Rough figures, taken from calculations and perturbed at random

The fluorine interstitial complexed with germanium substituting for silicon in 4H-silicon carbide was studied in approximate HSE06, where its pair binding energy (Ge_Si^{0} + F_i^{1-} ⇌ (Ge_Si-F_i)^{1-}, positive = bound) equals 0 eV.
Within approximate HSE06, N on O's site in hexagonal La2O3 (P-3m1) (remark: the host may rearrange around N_O(+7); N_O(+7) may not be converged; the host may rearrange around N_O(+5); N_O(+5) may not be converged) is found to have a transition level (7+/5+) above E_v of 0.21 eV.
A vacant arsenic site complexed with selenium substituting for arsenic in gallium arsenide (GaAs) was studied in approximate HSE06 (remark: Se_As–v_As(-2) can rearrange into a lower defect; Se_As–v_As can rearrange into a lower defect; v_As can rearrange into a lower defect), where its pair binding energy (Se_As^{1+} + Va_As^{1-} + 2 e⁻ ⇌ (Se_As-Va_As)^{2-}, positive = bound) equals 0.12 eV.
Ca on Zr's site next to La on Zr's site in monoclinic ZrO2 (P21/c) was studied in approximate HSE06 (remark: the host may rearrange around Ca_Zr–La_Zr(0); the host may rearrange around Ca_Zr–La_Zr(-1)), where its acceptor level (0/1−) above E_v equals 0.35 eV.
Hf on Al's site next to Si on Al's site in theta-Al2O3 (C2/m) was studied in approximate HSE06, where its pair binding energy (neutral defects, positive = bound) equals 1.5 eV.
A vacant aluminum site complexed with carbon substituting for arsenic in aluminum arsenide (AlAs) was studied in approximate HSE06 (remark: C_As–v_Al can rearrange into a lower defect), where its triple acceptor level (2−/3−) above E_v equals 1.34 eV.
Within approximate HSE06, Al on Si's site next to B on Si's site in diamond cubic Si (Fd-3m) (remark: Al_Si–B_Si(0) may not be converged) is found to have a pair binding energy (neutral defects, positive = bound) of 0.22 eV.
A vacant nitrogen site complexed with gallium substituting for aluminum in aluminum nitride (AlN) was studied in approximate HSE06, where its pair binding energy (Ga_Al^{0} + Va_N^{0} ⇌ (Ga_Al-Va_N)^{0}, positive = bound) equals 1.04 eV.